Estimated by a model fitted to DFT

InGaZnO4 in P2/m, tellurium-for-oxygen substitution complexed with a selenium-for-oxygen substitution, ordered mixed crystal
functional: ML-predicted HSE
E_bind (Se_O^{2+} + Te_O^{2+} -> (Se_O–Te_O)^{4+}, > 0 is attractive): 0.13 eV

MgO in Fm-3m, Al on Mg's site next to interstitial Cr
functional: estimated HSE
E_bind (neutral defects, > 0 is attractive): 0.62 eV